Properties predicted by machine learning for possibly hypothetical materials (not first-principles results).

When HoSc₃Te₂ [Immm, no. 71] is calculated with ML-r2SCAN+rVV10, quasi-harmonic to first order, the mean linear thermal expansion coefficient at 300 K from r2SCAN is 13 ppm/°C.

When Mg₁₅Be₄Se₁₃S₆ [I4̄, no. 82] is calculated with ML-r2SCAN+rVV10, the average linear thermal expansivity at T = 300 K is 5 ppm/°C.